Approximate values from a learned model for real and hypothetical materials (not first-principles results)

an ML model of a dielectric-dependent hybrid+SOC gives β-Al0.75Ga1.25O3/β-In0.25Ga1.75O3 on β-AlIn0.5Ga0.5O3(010) (remark: this method failed a lab check) a hole barrier from the first layer into the second of 0.1 eV.

an ML model of a dielectric-dependent hybrid+SOC gives SrZrxSn1−xO3 (x = 0.25)/NaTaxNb1−xO3 (x = 0.25) grown on SrHf0.75Ti0.25O3(001) (remark: this method failed a lab check) a hole barrier from the first layer into the second of -0.8 eV.

an ML model of a dielectric-dependent hybrid+SOC gives β-(AlxGa1−x)2O3 (x = 0.75)/β-Ga2O3 grown on β-In0.5Ga1.5O3(001) (remark: this method failed a lab check) a hole barrier from the first layer into the second of -0.3 eV.

an ML model of a dielectric-dependent hybrid+SOC predicts that SrxCa1−xSnO3 (x = 0.5)/PbZrxGe1−xO3 (x = 0.5) grown on GdScO3(001) (remark: this method failed a lab check) has a hole barrier from the first layer into the second of -1.5 eV.

an ML model of a dielectric-dependent hybrid+SOC gives β-Al0.5In0.25Ga1.25O3/β-Al1.5In0.25Ga0.25O3 on β-Al0.75In0.25GaO3(−201) (remark: this method failed a lab check) a hole barrier from the first layer into the second of 0.4 eV.

an ML model of a dielectric-dependent hybrid+SOC predicts that NaNbO3/K0.5Ag0.5Nb0.75Sb0.25O3 grown on Y0.5Bi0.5Al0.25Sc0.75O3(001) (remark: this method failed a lab check) has a hole barrier from the first layer into the second of -0.2 eV.

an ML model of a dielectric-dependent hybrid+SOC predicts that β-Al1.5Ga0.5O3/β-AlGaO3 on β-Al1.5In0.25Ga0.25O3(001) (remark: this method failed a lab check) has a hole barrier from the first layer into the second of -0.2 eV.

an ML model of a dielectric-dependent hybrid+SOC predicts that SrZrxSn1−xO3 (x = 0.75)/BaHfxSn1−xO3 (x = 0.5) grown on LaScO3(001) (remark: this method failed a lab check) has a hole barrier from the first layer into the second of 0.0 eV.

an ML model of a dielectric-dependent hybrid+SOC predicts that β-AlInxGa1−xO3 (x = 0.25)/β-(AlxGa1−x)2O3 (x = 0.75) grown on β-Al0.5In0.5GaO3(010) (remark: this method failed a lab check) has a hole barrier from the first layer into the second of 0.1 eV.

an ML model of a dielectric-dependent hybrid+SOC gives β-Al1.5In0.25Ga0.25O3/β-Al0.5In0.25Ga1.25O3 grown on β-Al0.5In0.5GaO3(001) (remark: this method failed a lab check) a hole barrier from the first layer into the second of -0.4 eV.

an ML model of a dielectric-dependent hybrid+SOC gives β-Al0.25In0.5Ga1.25O3/β-In0.25Ga1.75O3 on β-Ga2O3(001) (remark: this method failed a lab check) a hole barrier from the first layer into the second of 0.2 eV.

an ML model of a dielectric-dependent hybrid+SOC gives SrxCa1−xTiO3 (x = 0.5)/BiScxIn1−xO3 (x = 0.75) grown on SrGeO3(001) (remark: this method failed a lab check) a hole barrier from the first layer into the second of -1.0 eV.

an ML model of a dielectric-dependent hybrid+SOC predicts that KTaO3/SrSnO3 grown on SrTiO3(001) (remark: this method failed a lab check) has a hole barrier from the first layer into the second of 0.4 eV.

an ML model of a dielectric-dependent hybrid+SOC predicts that SrHfO3/PbZrO3 grown on Sr0.5Pb0.5SnO3(001) (remark: this method failed a lab check) has a hole barrier from the first layer into the second of -1.3 eV.

an ML model of a dielectric-dependent hybrid+SOC predicts that β-Al1.25In0.25Ga0.5O3/β-AlInxGa1−xO3 (x = 0.5) grown on β-Al0.25In0.25Ga1.5O3(001) (remark: this method failed a lab check) has a hole barrier from the first layer into the second of -0.2 eV.

an ML model of a dielectric-dependent hybrid+SOC predicts that KTaxNb1−xO3 (x = 0.5)/BaTiO3 grown on SrHfO3(001) (remark: this method failed a lab check) has a hole barrier from the first layer into the second of -0.1 eV.

an ML model of a dielectric-dependent hybrid+SOC gives BaxSr1−xHfO3 (x = 0.5)/KxNa1−xTaO3 (x = 0.5) grown on PrScO3(001) (remark: this method failed a lab check) a hole barrier from the first layer into the second of -0.3 eV.

an ML model of a dielectric-dependent hybrid+SOC predicts that β-Al0.25In0.5Ga1.25O3/β-(AlxGa1−x)2O3 (x = 0.625) grown on β-Ga2O3(001) (remark: this method failed a lab check) has a hole barrier from the first layer into the second of 0.4 eV.

an ML model of a dielectric-dependent hybrid+SOC predicts that β-AlInxGa1−xO3 (x = 0.5)/β-(InxGa1−x)2O3 (x = 0.25) grown on β-Ga2O3(010) (remark: this method failed a lab check) has a hole barrier from the first layer into the second of -0.1 eV.

an ML model of a dielectric-dependent hybrid+SOC predicts that β-AlGaO3/β-Al1.5In0.25Ga0.25O3 grown on β-Al0.25Ga1.75O3(010) (remark: this method failed a lab check) has a hole barrier from the first layer into the second of 0.2 eV.

an ML model of a dielectric-dependent hybrid+SOC predicts that β-Al0.25In0.5Ga1.25O3/β-Al1.5In0.25Ga0.25O3 grown on β-In0.5Ga1.5O3(001) (remark: this method failed a lab check) has a hole barrier from the first layer into the second of 0.4 eV.

an ML model of a dielectric-dependent hybrid+SOC gives KxNa1−xNbO3 (x = 0.5)/PbSnO3 grown on LSAT(001) (remark: this method failed a lab check) a hole barrier from the first layer into the second of -0.6 eV.

an ML model of a dielectric-dependent hybrid+SOC gives La0.5Bi0.5InO3/BaSnO3 on NdScO3(001) (remark: this method failed a lab check) a hole barrier from the first layer into the second of 1.4 eV.

an ML model of a dielectric-dependent hybrid+SOC predicts that β-Al0.5In0.25Ga1.25O3/β-(AlxGa1−x)2O3 (x = 0.375) grown on β-Al1.5In0.5O3(001) (remark: this method failed a lab check) has a hole barrier from the first layer into the second of 0.1 eV.